Surrogate-model predictions

Crystal	Space group	System	Theory	Remark	Result
3C-SiC	-	Hf_Si with a neighbouring V_Si in charge state +2	ML-r2SCAN	-	rate-limiting migration barrier 5.94 eV
HfO2	Pca21	Ti_Hf substitution next to an extra, interstitial hydrogen atom	ML-HSE06	shallow levels aren't counted	energy of the -2/-3 transition above the valence band top 5.26 eV
Si-I	-	complex of Au substituting for Si and a Cu interstitial	surrogate HSE06	-	charge-neutral pair binding energy 1.22 eV
β-Ga2O3	-	Cu_i interstitial beside Ca at a Ga site	ML-estimated HSE06	shallow levels aren't counted	location of ε(+2/+1) above the valence band edge 0.3 eV
diamond-cubic Ge	Fd-3m	As on Ge's site next to F on Ge's site	ML-HSE06	-	binding energy for all-neutral constituents 1.54 eV
SiGe, ordered as zinc blende (the real alloy is random)	-	S on Si's site next to interstitial H	ML-estimated HSE06	-	binding energy (positive if they attract) (between neutral defects) 1.41 eV
alpha-Al2O3	R-3c	Ti on Al's site next to interstitial Be	ML-estimated HSE06	-	energy gain upon Ti_Al(0) + Be_i(0) → Ti_Al–Be_i(0) 1.21 eV
Cu2O	Pn-3m	C_i-O_i pair	estimated HSE06	shallow levels aren't counted	transition level above valence band (0/-1) 1.98 eV
wurtzite GaN	P63mc	nearest-neighbor pair of a Sc atom occupying a Ga site and Cu at a Ga site	ML-estimated HSE06	shallow levels aren't counted	position of the -1/-2 level above the VBM 1.73 eV
CoSi2	Fm-3m	Ni on Co moving with a neighbouring V_Co, fluorite-type	ML-predicted r2SCAN	-	diffusion barrier 2.54 eV
monoclinic ZrO2	-	interstitial N next to interstitial O	surrogate HSE06	-	binding energy (positive if they attract) (N_i(-1) + O_i(-2) → N_i–O_i(-3)) 0.03 eV
HfZrO4	Pc	indium replacing a hafnium atom next to strontium substituting for zirconium, an ordered alloy	surrogate HSE06	-	charge-conserving binding energy for In_Hf(0) + Sr_Zr(+1) → In_Hf–Sr_Zr(+1) 0.6 eV
diamond	-	one Cl atom in an interstitial position next to the C monovacancy	ML-HSE06	-	fixed-charge binding energy (q = -2) 6.95 eV
β-Si3N4	-	Li_Si-P_Si pair	ML-estimated HSE06	-	reaction energy gain for Li_Si(-2) + P_Si(+1) → Li_Si–P_Si(-1) 1.69 eV
InP	-	mobile interstitial Pt carrying total charge +2, zinc-blende	surrogate r2SCAN	-	long-range migration barrier 1.07 eV
wurtzite AlN	-	Hf_Al-Ni_i complex	surrogate HSE06	-	binding energy of the 0 complex 0.77 eV
low quartz (SiO2)	-	As on Si's site next to Hf on Si's site	estimated HSE06	-	binding energy (positive if they attract) (Fermi level at the valence band's top) 0.26 eV
bixbyite In2O3	Ia-3	calcium in place of one indium atom next to substitutional gallium on the indium sublattice	ML-HSE06	shallow levels aren't counted	distance of the 0/-1 level below the conduction band 1.7 eV
2H-WS2	P63/mmc	missing tungsten atom beside silver at a tungsten site	ML-estimated HSE06	-	Fermi-level-dependent binding energy at the valence band's top 1.84 eV
YF3	Pnma	B interstitial carrying total charge -1, orthorhombic	ML-r2SCAN	-	long-range migration barrier 1.06 eV
BeO	-	C substituting O and migrating via a O vacancy, q = -2, wurtzite	ML-HSE06	-	energy barrier for diffusion (excluding formation) 5.64 eV
rutile (TiO2)	-	Se in place of one O atom paired with interstitial Fe	ML-estimated HSE06	-	binding energy associated with Se_O(+2) + Fe_i(+2) → Se_O–Fe_i(+4) 0.16 eV
cubic GaP	-	Si substituting for Ga next to a Cl_i interstitial	ML-HSE06	shallow levels aren't counted	+1/0 ionization level above the VBM 0.72 eV
zinc-blende GaSb	-	Na(Ga) diffusing via V(Ga) in charge state -3	estimated r2SCAN	-	rate-limiting migration barrier 1.99 eV